| Compound | Space group | Case | Functional | Remark | Result |
|---|---|---|---|---|---|
| bilayer ScAgAs2Se6 | - | - | ML-r2SCAN+rVV10 | this method failed a lab check | energy per unit area required to separate the layers 0.278 J/m^2 |
| GaSiF5 | Immm | - | ML-r²SCAN | - | CBM effective mass 0.86 m0 |
| AlCsS2 | C2/c, #15 | - | ML-r2SCAN+rVV10 | - | hole effective mass mh* 2.42 m0 |
| (021) Co2Nb surface | Cmcm, #63 | - | an ML model of the study of adsorption in HSE06+D4 (starting from r2SCAN's structures) | - | adsorption energy of sulfur from HSE06 with the D4 dispersion correction -3.19 eV |
| (001) BaZn2Rh surface | Cmme, #67 | - | ML-r2SCAN+rVV10 | - | vacuum work function 2.69 eV |
| GeAsS4F | P212121, #19 | - | ML-r2SCAN+U+rVV10 | - | formation energy from the elements -0.57 eV/atom |
| Au(001) deposited on GeO2(110) (rutile structure) | - | - | ML-r2SCAN+rVV10 | this method failed a lab check | reversible work per unit area to separate the interface into two free surfaces 0.89 J/m^2 |
| diamond(111)–ZrIr3 interface | - | - | ML-r2SCAN with HSE06 band edges | this method failed a lab check | Schottky barrier Φn 4.22 eV |
| fcc Rh | - | Ru as a dilute alloying solute | ML-r²SCAN | - | solution energy E_sol (elemental solute reference) 0.11 eV |
| CaSi4O9 | C2 | - | ML-r²SCAN | - | electronic part of the relative permittivity at the r²SCAN level 2.72 |
| MgSe2O5 | Pbcn, #60 | I-for-O substitution, Δμ at the growth limit of lowest defect ΔHf | ML-r2SCAN with HSE06 band edges | further charges may be stable | defect formation energy with EF halfway between the VBM and CBM 3.81 eV |
| TiN(001) deposited on YVO4(110) (zircon type) | - | - | ML-r2SCAN+rVV10 | this method failed a lab check | reversible work per unit area to separate the interface into two free surfaces 1.03 J/m^2 |